Approximate values from a learned model for real and hypothetical materials (not simulated directly):

| Formula | Space group | System | Theory | Result |
|---|---|---|---|---|
| NRe2Rh3 | No. 51 | - | ML-r²SCAN, from the Fermi surface | directionally averaged Drude plasma energy 5.04 eV |
| RuZr3O8 | Immm | (001) surface | ML-DFT-r2SCAN | CO adsorption energy using the regularized-restored SCAN (r²SCAN) functional -0.96 eV |
| SrLaZrTi | No. 64 | - | ML-DFT-r2SCAN | electron-phonon resistivity at 300 K 107 μΩ-cm |
| amorphous Si61La32Ti7 oxynitride with 17% N | - | - | an ML model of a learned potential | specific mass 3.97 g/cm3 |